Predictions of a model fitted to DFT for real and hypothetical materials.

tetragonal Y2Ni4ZnIn in P4/mmm by ML-r²SCAN => enthalpy of formation -0.29 eV/atom
cubic La3Sc2SiCCl5 in I4132 by ML-r²SCAN+D4 => enthalpy of formation -1.81 eV/atom
tetragonal La12Co6In in I422 by ML-r²SCAN => enthalpy of formation -0.03 eV/atom
PbInI2Cl in Cmcm by ML-r²SCAN+rVV10 => enthalpy of formation -0.84 eV/atom